Estimated by a model fitted to DFT

Within ML-estimated r2SCAN+rVV10, the TiAlN2(001) [rock salt (100)]/TiO(20-1) interface is found to have a work of separation W_sep of 3.92 J m⁻².

Within ML-estimated r2SCAN+rVV10, P63/m Si3N4(10-10) on P21/c LaTaO4(001) is found to have a work of separation W_sep of 2.75 J m⁻².

Fm-3m Ac(100) on R32 Ni3Se2(11-20) was studied in ML-estimated r2SCAN+rVV10, where its work of separation W_sep equals 3.01 J m⁻².

the V3Sb(111)/LaPb3(111) interface was studied in ML-estimated r2SCAN+rVV10, where its work of separation W_sep equals 2.38 J m⁻².